Approximate values from a learned model for real and hypothetical materials (not first-principles results).

stack of two TaS4Bi monolayers | ML-r2SCAN+rVV10 (remark: this method failed a lab check) | work of separation W_sep 0.283 J/m^2
stack of two AgBiAs2S6 monolayers | ML-r2SCAN+rVV10 (remark: this method failed a lab check) | work of separation W_sep 0.310 J/m^2
stack of two LuHCl monolayers | ML-r2SCAN+rVV10 (remark: this method failed a lab check) | work of separation W_sep 0.236 J/m^2
bilayer Mo2PtS6 | ML-r2SCAN+rVV10 (remark: this method failed a lab check) | work of separation W_sep 0.344 J/m^2
stack of two RbBiP2S6 monolayers | ML-r2SCAN+rVV10 (remark: this method failed a lab check) | work of separation W_sep 0.243 J/m^2
stack of two SnH monolayers | ML-r2SCAN+rVV10 (remark: this method failed a lab check) | work of separation W_sep 0.279 J/m^2
stack of two GaNiSe monolayers | ML-r2SCAN+rVV10 (remark: this method failed a lab check) | work of separation W_sep 0.373 J/m^2
stack of two Nb3IrS8 monolayers | ML-r2SCAN+rVV10 (remark: this method failed a lab check) | work of separation W_sep 0.354 J/m^2
stack of two WCuP2Se6 monolayers | ML-r2SCAN+rVV10 (remark: this method failed a lab check) | work of separation W_sep 0.286 J/m^2
stack of two CoPS3 monolayers | ML-r2SCAN+rVV10 (remark: this method failed a lab check) | work of separation W_sep 0.294 J/m^2
bilayer HfCoTe2 | ML-r2SCAN+rVV10 (remark: this method failed a lab check) | work of separation W_sep 0.357 J/m^2
bilayer Al2Te3 | ML-r2SCAN+rVV10 (remark: this method failed a lab check) | work of separation W_sep 0.221 J/m^2
stack of two SnTeS monolayers | ML-r2SCAN+rVV10 (remark: this method failed a lab check) | work of separation W_sep 0.267 J/m^2
stack of two TaIrSe4 monolayers | ML-r2SCAN+rVV10 (remark: this method failed a lab check) | work of separation W_sep 0.340 J/m^2
stack of two TiCoTe2 monolayers | ML-r2SCAN+rVV10 (remark: this method failed a lab check) | work of separation W_sep 0.356 J/m^2
bilayer TaFeSe3 | ML-r2SCAN+rVV10 (remark: this method failed a lab check) | work of separation W_sep 0.314 J/m^2